Surrogate-model predictions

2H-MoS2 in P63/mmc, vacancy of S next to interstitial Li
functional: ML-DFT-HSE06
binding energy Eb for V(S)⁻² + Li(i)⁺¹ -> (V(S)–Li(i))⁻¹ (positive if bound): 1.3 eV

wurtzite AlN in P63mc, I on N's site next to Mn on Al's site
functional: surrogate DFT-HSE06
binding energy Eb for I(N)⁺² + Mn(Al)⁰ -> (I(N)–Mn(Al))⁺² (positive if bound): 0.84 eV

alpha-BeO, Ag incorporated on the Be sublattice complexed with a Be monovacancy
functional: ML-DFT-HSE06
binding energy Eb for Ag(Be)⁰ + V(Be)⁺¹ -> (Ag(Be)–V(Be))⁺¹ (positive if bound): 1.46 eV

4H-SiC, Mn–C defect pair (Mn(i)–C(Si))
functional: ML-predicted DFT-HSE06
binding energy Eb for C(Si)⁰ + Mn(i)⁰ -> (C(Si)–Mn(i))⁰ (positive if bound): 1.59 eV